ML estimates for materials that may not exist.

We ran ML-r2SCAN with HSE06 band edges on H on O's site in ZnSn2O5 (Cmcm) (in the growth that favours it most) (remark: further charges may be stable) and found that its charge-state +1 formation energy (EF at the VB maximum) is -1.62 eV.
When Mn2RuZnO (P4/mmm) is calculated with ML-r²SCAN, the mean interband ε″ (800–2500 nm) is 26.6.
We ran ML-r2SCAN+rVV10 on C6H11NO3S (C2) and found that its frequency of the uppermost LO branch as q → 0 is 3401 cm⁻¹.
When tetragonal ZrNi₉Al₂ (No. 123) is calculated with ML-r²SCAN, the bare conduction-electron plasma energy Ep is 2.82 eV.